Machine-learning estimates, not calculations

Compound; Method; Work of separation [J/m²]
CrSb (0001)/TiRu (110) stack; ML-estimated r²SCAN+rVV10; 2.6
YPd3 (100)/ThSe (100) stack; ML-estimated r²SCAN+rVV10; 2.8
Fd-3m LaRu2(111) on Im-3m V(110); ML-estimated r²SCAN+rVV10; 3.4
P63/mmc Ti2AlC(0001) on P63/mcm Y5Si3(10-10); ML-estimated r²SCAN+rVV10; 3.3